Surrogate-model predictions

α-Al2O3, La_Al-Cl_i complex | estimated HSE06 | binding energy (positive if they attract) (La_Al(0) + Cl_i(0) → La_Al–Cl_i(0)) 0.6 eV
4H-SiC [P63mc], nearest-neighbour pair of an interstitial Na atom and one Ga atom in place of a host Si atom | estimated HSE06 | binding energy (positive if they attract) (Fermi level at the conduction band's bottom) 0.67 eV
monoclinic HfO2 [P21/c], interstitial Fe next to interstitial vanadium (V, which isn't a vacancy) | ML-estimated HSE | binding energy ((Fe_i–vanadium_i)^{+2} formed from Fe_i^{+1} + vanadium_i^{+1}, > 0 is attractive) 0.27 eV